Approximate values from a learned model for known or invented materials (not first-principles results).

Crystal & Symmetry & Case & Functional & Remark & Result \\
\hline
Cr(SH)S & Pnma, #62 & - & ML-r2SCAN+rVV10 & - & K$_0$ 55 GPa \\
Ca$_2$CuCl$_6$ & I4/mmm, #139 & - & ML-r2SCAN & - & elastic shear modulus 13 GPa \\
La$_4$RhAsTe$_2$ & P2/m, #10 & (10-1)-oriented surface & ML-r2SCAN & - & electron work function 3.2 eV \\
BaFe$_2$S$_4$ & Cccm, #66 & barium-site germanium (GeBa) & an ML model of the study of a defect (r2SCAN, against HSE06's band edges) & further charges may be stable & mid-gap defect formation energy in the most favourable chemical-potential limit 1.4 eV \\